Estimates for ideal, clean interfaces

1. film of boron nitride (110) (F-43m) on barium tungstate (101) (I4_1/a): surrogate r2SCAN+rVV10 work of separation W_sep 0.63 J m-2
2. FeB-type titanium monosilicide (210)/magnesium(0001) interface: surrogate r2SCAN+rVV10 (remark: this method has passed no lab check, and failed one on pairs that react) work of separation W_sep 1.65 J m-2
3. Fm-3m Pt(100) on R-3m LaCuO2(01-12): surrogate r2SCAN+rVV10 (remark: this method failed a lab check: work of separation) work of separation W_sep 1.63 J m-2
4. P63/mmc Os(0001) on Fd-3m ZnAl2O4(111): surrogate r2SCAN+rVV10 (remark: this method failed a lab check: work of separation) work of separation W_sep 2.93 J m-2